Rough figures, taken from calculations and perturbed at random

* alpha-Al2O3 (R-3c), Ge on Al's site next to Ge on Al's site: approximate HSE06 (remark: some electrons of Ge_Al–Ge_Al(-4) may be the host's own) transition level ε(4−/2−) measured from the VBM 8.03 eV
* 4H-silicon carbide, Be_Si–Ti_Si center: approximate HSE06 transition level ε(2−/−) measured from the VBM 0.91 eV
* zirconium silicate (I4₁/amd), F_O–N_O center: approximate HSE06 (remark: F_O–N_O(+5) may not be converged; the host may rearrange around F_O–N_O(+5)) transition level ε(2+/5+) measured from the VBM 1.15 eV
* m-hafnium oxide, N_O center: approximate HSE06 (remark: the host may rearrange around N_O(+6); N_O(+6) may not be converged; N_O(+5) may not be converged) transition level ε(5+/6+) measured from the VBM -0.01 eV
* rutile germanium dioxide (P4₂/mnm), N_O–V_O center: approximate HSE06 transition level ε(+/2+) measured from the VBM 1.29 eV
* magnesium oxide, V_O center: approximate HSE06 transition level ε(0/+) measured from the VBM 4.02 eV
* diamond cubic Si (Fd-3m), Pt on Si's site next to interstitial F: approximate HSE06 transition level ε(0/+) measured from the VBM 0.98 eV
* low quartz (silica), C_O–Cuᵢ center: approximate HSE06 transition level ε(0/+) measured from the VBM 3.25 eV
* HZO (Pc), La_Hf–Ti_Hf center, ordered alloy structure: approximate HSE06 transition level ε(−/0) measured from the VBM 0.39 eV
* diamond-cubic Ge (Fd-3m), In on Ge's site next to a vacancy of Ge: approximate HSE06 transition level ε(−/0) measured from the VBM 0.25 eV
* monoclinic zirconia (P2₁/c), C_O–Fᵢ center: approximate HSE06 (remark: C_O–F_i(+4) can rearrange into a lower defect; C_O–F_i(+3) can rearrange into a lower defect; C_O–F_i can rearrange into a lower defect) transition level ε(3+/4+) measured from the VBM 2.04 eV
* gallium nitride, Ca_Ga–V_N center: approximate HSE06 transition level ε(0/+) measured from the VBM 0.91 eV